ML estimates for real and hypothetical materials.

We ran ML-HSE06 on a learned potential's paths on interstitial sulfur (S_i) diffusion in RbCoZrS3 in P2_1/m, no. 11 (path: the easiest) and found that its migration barrier is 0.80 eV.

When F-43m Li2AgSb(110) on F-43m BP(100), fit 2 is calculated with ML-r2SCAN+rVV10 (remark: this method failed a lab check), the work of separation is 1.64 J/m².

We ran ML-r2SCAN on amorphous Ni59Al28Mg13 oxide (remark: a learned potential made the glass) and found that its static dielectric constant is 10.8.

When BaZr0.25Ti0.75O3/BaZr0.5Sn0.5O3 on SrHf0.75Ti0.25O3(001) is calculated with an ML model of a dielectric-dependent hybrid+SOC (remark: this method failed a lab check), the hole barrier from the first layer into the second is 0.61 eV.